However they are worded, all statements below give machine-learned estimates of the named method's results, not calculations or measurements. Some random noise has been added.

For bixbyite Sc2O3 containing one Li atom in an interstitial position and a single Te atom replacing O as nearest neighbours, ML-HSE06 gives the pair binding strength (energy by which the neutral pair lies below its separate neutral constituents) as -0.26 eV.
The value we adopt for the ML-HSE06 pair dissociation energy (energy needed to split the neutral pair into isolated neutral defects) of the nearest-neighbour configuration of the Ag adatom and an empty S lattice site in monolayer WS2 is about 2.9 eV.
At the ML-HSE06 level, the pairwise binding energy for Nb occupying one Te site and Ge on the Te sublattice in adjacent positions in the monolayer MoTe2 lattice (remark: all defects neutral) is about 0.9 eV.
The ML-HSE06 binding energy (neutral pair relative to its separate neutral parts, positive if bound) for a complex of an interstitial Zn atom and Ta occupying one Ga site at nearest-neighbour separation in InGaZnO4 (P2/m) is -0.5 eV.
